Output of a DFT surrogate for possibly hypothetical materials

* BaZr2Pb3Br4Cl12 in P1: ML-r²SCAN+rVV10 effective mass (holes) 3.7 m_0
* O17H15N3Cl2 in P-1: ML-r²SCAN+rVV10 effective mass (holes) 36 m_0
* Ba3Al2PuO9 in P-3m1: ML-r²SCAN effective mass (holes) 4.7 m_0
* BaV2TeO8 in C2/m: ML-r²SCAN effective mass (holes) 2.97 m_0
* Zr6TeSe2N6 in P-1: ML-r²SCAN effective mass (holes) 0.56 m_0
* Li3OI in Pm-3m: ML-r²SCAN effective mass (holes) 1.42 m_0
* SrCu2(P2O7)2 in P-1: ML-r²SCAN effective mass (holes) 6.4 m_0
* K3Ta6Cu5Sb2Se16 in P63/m: ML-r²SCAN effective mass (holes) 1.74 m_0